Predictions of a model fitted to DFT for known or invented materials (not simulated directly)

Calculations on a (021)-oriented surface of Mg2As2O7 (space group C2/m) (from the bulk band edges) with ML-r2SCAN yield an ionization energy of 8.62 eV.

Calculations on a (0001)-oriented surface of Sr10P6O24Se (space group P-3) (from the bulk band edges) with ML-HSE06 yield an ionization energy of 4.82 eV.